Surrogate-model predictions

According to surrogate HSE06, the nearest-neighbour configuration of one F atom in place of a host N atom and the Ge_Si substitutional defect in sinoite (Si2N2O) (remark: shallow levels aren't counted) has a 0/-2 level, VBM-referenced of 5.08 eV.

According to surrogate HSE06, a complex of molybdenum substituting for indium and an extra, interstitial nitrogen atom in bixbyite In2O3 has a defect-pair binding energy for Mo_In(+3) + N_i(+1) → Mo_In–N_i(+4) of -0.91 eV.

At the surrogate HSE06 level, a nearest-neighbor pair of a Ti atom occupying a Hf site and Nb at a Hf site in m-HfO2 shows an association energy for Nb_Hf(-1) + Ti_Hf(-1) → Nb_Hf–Ti_Hf(-2) of -0.17 eV.

At the surrogate HSE06 level, an extra F atom between lattice sites adjacent to W substituting for Ge in SiGe, ordered as zinc blende (the real alloy is random) shows a binding energy for W_Ge(0) + F_i(-1) → W_Ge–F_i(-1) of 0.48 eV.

According to ML-HSE06, interstitial As diffusion in SiC (F-43m) (3C, charge -1) has a migration barrier of 1.95 eV.

According to ML-estimated HSE06, the Sc-on-Al substitution directly beside a single Mg atom replacing Al in wurtzite AlN (P63mc) (remark: shallow levels aren't counted) has an energy of the 0/-1 transition above the valence band top of 0.72 eV.

At the ML-HSE06 level, the nearest-neighbour configuration of W at a site normally held by Be and a single Mg atom replacing Be in wurtzite BeO shows a binding energy evaluated at the conduction band's bottom of -0.31 eV.

At the surrogate HSE06 level, the Ta_Zn-Zn_i pair in zinc-blende ZnS (F-43m) (remark: shallow levels aren't counted) shows a transition level above valence band (+1/0) of 2.77 eV.

At the estimated HSE06 level, substitutional Zn on the Si sublattice beside Sb substituting for Si in diamond cubic Si shows a binding energy of the pair in charge state -1 of 1.2 eV.

According to ML-estimated r2SCAN, the Zn interstitial carrying total charge +2 in ZrO2 (monoclinic) has a rate-limiting migration barrier of 2.16 eV.

At the ML-predicted HSE06 level, the K interstitial adjacent to substitutional I on the O site in C-type Y2O3 (remark: shallow levels aren't counted) shows a transition level above valence band (+4/+3) of 0.22 eV.

According to ML-predicted HSE06, the nearest-neighbour configuration of the Mn_i defect and substitutional Hf on the Ce site in ceria (CeO2) (Fm-3m) has a fixed-charge binding energy (q = +1) of 0.74 eV.

At the surrogate HSE06 level, Mg on the Mo sublattice directly beside a single Sr atom replacing Mo in molybdenite (MoS2) (P63/mmc) shows a binding energy of the complex formed via Mg_Mo(-1) + Sr_Mo(0) → Mg_Mo–Sr_Mo(-1) of 1.55 eV.

At the ML-HSE06 level, N at an interstitial site as a nearest neighbour of Al at a site normally held by Si in α-quartz SiO2 (P3221) (remark: shallow levels aren't counted) shows a ε(+1/0) measured down from the conduction band edge of 5.96 eV.

According to estimated r2SCAN, interstitial Cr atoms with charge 0 in CaF2 (fluorite-type) has a migration energy of 1.24 eV.

According to ML-HSE06, Be substituting for Hf paired with Y replacing a Zr atom in Hf0.5Zr0.5O2 in hafnia's polar orthorhombic form, with Hf and Zr in alternate (001) planes has an association energy for Be_Hf(+1) + Y_Zr(-1) → Be_Hf–Y_Zr(0) of 1.18 eV.

At the ML-estimated HSE06 level, a Mn_Ga substitution paired with Sc in place of one Ga atom in zinc-blende GaP (remark: shallow levels aren't counted) shows a E(0/-1) − E_VBM of 0.64 eV.

At the ML-estimated r2SCAN level, Mg on Zn moving with a neighbouring V_Zn with charge -2 in zinc-blende ZnTe shows a migration barrier of 1.35 eV.

According to ML-estimated HSE06, Li on Al's site next to Mn on Al's site in α-Al2O3 has a binding energy in the neutral charge state of 2.55 eV.

At the surrogate HSE06 level, Ca replacing a Ga atom paired with Sr replacing a Ga atom in monoclinic Ga2O3 shows a binding energy with the Fermi level at the conduction band's bottom of -0.37 eV.

At the ML-estimated HSE06 level, a nearest-neighbor pair of a N interstitial and a C interstitial in alpha-quartz GeO2 (P3121) shows a binding energy (positive if they attract) (C_i(+1) + N_i(-1) → C_i–N_i(0)) of 3.87 eV.

At the ML-estimated HSE06 level, substitutional Sc on the Ga site adjacent to Sn at a site normally held by In in InGaZnO4 (P2/m) (an ordered alloy) shows a binding energy with pair and constituents neutral of 0.02 eV.

At the ML-HSE06 level, a complex of potassium at a boron site and an extra, interstitial chromium atom in bulk hexagonal BN shows a defect-pair binding energy for K_B(-2) + Cr_i(+1) → K_B–Cr_i(-1) of 3.47 eV.

At the estimated HSE06 level, Ca at a site normally held by Si as a nearest neighbour of Cr at an interstitial site in β-Si3N4 shows a pair binding energy (Ca_Si(-1) + Cr_i(+1) → Ca_Si–Cr_i(0)) of 2.96 eV.